Approximate values from a learned model for known or invented materials (not simulated directly):

ML-r2SCAN with spin–orbit coupling run on SnP4S7 in P2_1/m finished: CB spin-splitting coefficient α = 0.0000 eV Å
ML-r2SCAN with spin–orbit coupling run on Hg2V2O7 in P-1 finished: CB spin-splitting coefficient α = 0.0000 eV Å
ML-r2SCAN with spin–orbit coupling run on Ra2Ca2Nb2P8O29 in P2_1 finished: CB spin-splitting coefficient α = 0.0722 eV Å
ML-r2SCAN with spin–orbit coupling run on CaZnO2 in R-3m finished: CB spin-splitting coefficient α = 0.0000 eV Å